Surrogate-model predictions

Formula	Theory	Remark	Result
hexagonal Zn(0001)/cubic ErSb(100) interface	ML-r²SCAN+rVV10	-	ideal work of separation (W_sep) 1.13 J/m2
monoclinic Al2O3(100)/tetragonal Ba2SnO4(001) interface	ML-r²SCAN+rVV10	-	ideal work of separation (W_sep) 0.68 J/m2
anti-ThCr2Si2-type La2BiO2(101)/zircon-type YVO4(100) interface	ML-r²SCAN+rVV10	this method failed a lab check: work of separation	ideal work of separation (W_sep) 1.03 J/m2
L12 ScRh3(100)/orthorhombic InS(100) interface	ML-r²SCAN+rVV10	this method failed a lab check: work of separation	ideal work of separation (W_sep) 2.31 J/m2
cubic TiC(100)/pyrite-type RuSe2(100) interface	ML-r²SCAN+rVV10	this method failed a lab check: work of separation	ideal work of separation (W_sep) 0.92 J/m2
tetragonal CuInS2(110)/rhombohedral TiNb3O6(10-11) interface	ML-r²SCAN+rVV10	-	ideal work of separation (W_sep) 1.05 J/m2
cubic VH2(110)/orthorhombic YAlO3(100) interface	ML-r²SCAN+rVV10	this method failed a lab check: work of separation	ideal work of separation (W_sep) 1.76 J/m2
hexagonal Co(10-10)/trigonal IrGe4(0001) interface	ML-r²SCAN+rVV10	-	ideal work of separation (W_sep) 3.09 J/m2
hexagonal Mo2GaC(10-12)/cubic ZrC(100) interface	ML-r²SCAN+rVV10	-	ideal work of separation (W_sep) 2.09 J/m2
hexagonal TaSi2(0001)/cubic Cs2SnCl6(111) interface	ML-r²SCAN+rVV10	this method failed a lab check: work of separation	ideal work of separation (W_sep) 0.86 J/m2
I4/mcm Cr5B3(112) on P-3m1 Mg3Nb6O11(10-10)	ML-r²SCAN+rVV10	this method failed a lab check: work of separation	ideal work of separation (W_sep) 2.93 J/m2
tetragonal HgI2(001)/4H SiC(0001)A interface	ML-r²SCAN+rVV10	-	ideal work of separation (W_sep) 1.08 J/m2
Im-3m Li(100) on Pm-3m Ca3BiN(100)	ML-r²SCAN+rVV10	this method failed a lab check: work of separation	ideal work of separation (W_sep) 1.12 J/m2
tetragonal Mo3B2(110)/B27-TiB(210) interface	ML-r²SCAN+rVV10	-	ideal work of separation (W_sep) 5.37 J/m2
rhombohedral Y2C(0001)/hexagonal CuS(0001) interface	ML-r²SCAN+rVV10	-	ideal work of separation (W_sep) 5.17 J/m2
orthorhombic NbB(010)/trigonal IrGe4(0001) interface	ML-r²SCAN+rVV10	-	ideal work of separation (W_sep) 3.76 J/m2
Pm-3m HfRu(110) on F-43m ZnS(110)	ML-r²SCAN+rVV10	this method failed a lab check: work of separation	ideal work of separation (W_sep) 2.27 J/m2
fcc Ni(100)/hexagonal Ru(10-10) interface	ML-r²SCAN+rVV10	-	ideal work of separation (W_sep) 4.62 J/m2
orthorhombic LaAsTe(001)/rhombohedral KYS2(10-14) interface	ML-r²SCAN+rVV10	-	ideal work of separation (W_sep) 0.72 J/m2
cubic PtSn2(110)/rock-salt InTe(100) interface	ML-r²SCAN+rVV10	-	ideal work of separation (W_sep) 0.73 J/m2
LiGaO2(100) (β-NaFeO2 structure)/CoAl(110) interface	ML-r²SCAN+rVV10	this method failed a lab check: a work of adhesion's change between two substrates	separation work 1.98 J/m2
Hf(0001) on MoO3(100) (molybdite structure)	ML-r²SCAN+rVV10	this method failed a lab check: a work of adhesion's change between two substrates	separation work 4.98 J/m2
C2/m Nb6C5(021) on P6/mmm NbAu2(11-20)	ML-r²SCAN+rVV10	-	ideal work of separation (W_sep) 3.22 J/m2
hexagonal Re(10-10)/α-Ti3SiC2(0001) interface	ML-r²SCAN+rVV10	-	ideal work of separation (W_sep) 5.67 J/m2
Mo-terminated Mo3Si(110) (A15 structure)/Ir(111) interface	ML-r²SCAN+rVV10	this method has passed no lab check, and failed one on pairs that react	separation work 5.2 J/m2
NbC(001) (rock salt structure)/Pt(001) interface	ML-r²SCAN+rVV10	this method has passed no lab check, and failed one on pairs that react	separation work 3.46 J/m2
P63/mmc AuSn(0001) on Fm-3m Ag(100)	ML-r²SCAN+rVV10	-	ideal work of separation (W_sep) 1.91 J/m2
Sr-terminated SrMoO3(001) (cubic perovskite structure)/Ag(001) interface	ML-r²SCAN+rVV10	this method has passed no lab check, and failed one on pairs that react	separation work 1.02 J/m2
Immm V3B4(110) on Fm-3m ZrC(100)	ML-r²SCAN+rVV10	-	ideal work of separation (W_sep) 3.22 J/m2
spinel MgSc2S4(110)/orthorhombic GeSe(001) interface	ML-r²SCAN+rVV10	-	ideal work of separation (W_sep) 0.52 J/m2
cubic PtSn2(110)/orthorhombic MoO3(100) interface	ML-r²SCAN+rVV10	this method failed a lab check: work of separation	ideal work of separation (W_sep) 0.42 J/m2
C2/m CoGe(001) on C2/c NdB3O6(10-1)	ML-r²SCAN+rVV10	this method failed a lab check: work of separation	ideal work of separation (W_sep) 1.04 J/m2